Estimated by a model fitted to DFT

Formula & Theory & Remark & Work of separation [J m-2] \\
\hline
film of Ru5Si3(110) on Co2AlSi2(11-20) & ML-estimated r2SCAN+rVV10 & - & 3.91 \\
film of ZrC(100) on AuSn4(010) & ML-estimated r2SCAN+rVV10 & - & 1.72 \\
I4/mmm In(101) on Fm-3m Ni(100) & ML-estimated r2SCAN+rVV10 & - & 3.08 \\
film of TaO2(100) on ZnSnSb2(110) & ML-estimated r2SCAN+rVV10 & this method failed a lab check: work of separation & 0.57 \\
film of Hf2Ge(101) on YAg(110) & ML-estimated r2SCAN+rVV10 & - & 2.37 \\
film of YPt3(110) on Pt3Si(10-1) & ML-estimated r2SCAN+rVV10 & - & 3.82 \\
film of NbB(001) on cubic PbTiO3(110) & ML-estimated r2SCAN+rVV10 & this method failed a lab check: work of separation & 2.46 \\
I4/mcm CoSn2(110) on P-3m1 Ti2O(10-10) & ML-estimated r2SCAN+rVV10 & - & 3.86 \\